ML estimates (not calculations)

1. triclinic Au1 Mg1 S2 (#2): ML-r2SCAN with spin–orbit coupling coefficient α of the SOC-induced valence-band spin splitting 0.0000 eV Å
2. triclinic C13H13FO4S (#2): ML-r2SCAN with spin–orbit coupling coefficient α of the SOC-induced valence-band spin splitting 0.0000 eV Å
3. trigonal Ag1 Al1 Br4 Cl2 Mg1 (#163): ML-r2SCAN with spin–orbit coupling coefficient α of the SOC-induced valence-band spin splitting 0.0000 eV Å
4. triclinic C14H8Cl5O3VS (#2): ML-r2SCAN with spin–orbit coupling coefficient α of the SOC-induced valence-band spin splitting 0.0000 eV Å
5. hexagonal K6 Sr1 Te4 (#186): ML-r2SCAN with spin–orbit coupling coefficient α of the SOC-induced valence-band spin splitting 0.1215 eV Å
6. orthorhombic In4 N2 Se3 (#25): ML-r2SCAN with spin–orbit coupling coefficient α of the SOC-induced valence-band spin splitting 0.1356 eV Å
7. P7H4AgBrO2S2 (P21/c): ML-r2SCAN with spin–orbit coupling coefficient α of the SOC-induced valence-band spin splitting 0.0000 eV Å
8. monoclinic K2 S1 Se2 Ti1 (#12): ML-r2SCAN with spin–orbit coupling coefficient α of the SOC-induced valence-band spin splitting 0.0000 eV Å
9. RaMg2F6 (I4/mmm): ML-r2SCAN with spin–orbit coupling coefficient α of the SOC-induced valence-band spin splitting 0.0000 eV Å
10. orthorhombic Cs2 O7 Sn4 (#38): ML-r2SCAN with spin–orbit coupling coefficient α of the SOC-induced valence-band spin splitting 0.0794 eV Å
11. C18Na12FBrO3 (P-1): ML-r2SCAN with spin–orbit coupling coefficient α of the SOC-induced valence-band spin splitting 0.0000 eV Å
12. monoclinic Bi1 Fe1 Li2 O24 P8 (#6): ML-r2SCAN with spin–orbit coupling coefficient α of the SOC-induced valence-band spin splitting 0.0737 eV Å
13. SnLaAgTeSe2 (Cmcm): ML-r2SCAN with spin–orbit coupling coefficient α of the SOC-induced valence-band spin splitting 0.0000 eV Å
14. tetragonal Mn2 S4 Zr1 (#91): ML-r2SCAN with spin–orbit coupling coefficient α of the SOC-induced valence-band spin splitting 0.0426 eV Å
15. Pb2KYO6 (P21/c): ML-r2SCAN with spin–orbit coupling coefficient α of the SOC-induced valence-band spin splitting 0.0000 eV Å
16. monoclinic Ce1 Cl6 Zn1 (#12): ML-r2SCAN with spin–orbit coupling coefficient α of the SOC-induced valence-band spin splitting 0.0000 eV Å